Compound & Symmetry & Method & Shear modulus [GPa] \\
\hline
CsMnSBr & P-42m, #111 & ML-r2SCAN+rVV10 & 11.7 \\
MgZn$_{2}$O$_{3}$ & Cmc2$_{1}$, #36 & ML-r2SCAN+rVV10 & 42.8 \\
Cu6Ga6Sn & Immm & ML-PBEsol & 42.4 \\
MgIr$_{3}$B$_{2}$ & P6$_{4}$22, #181 & ML-r2SCAN & 96 \\